A fitted model's guesses for real and hypothetical materials (not first-principles results)

[ML-r²SCAN+U and HSE06] Zr5Fe5Br14F21 (Pnnm): static dielectric constant = 8.4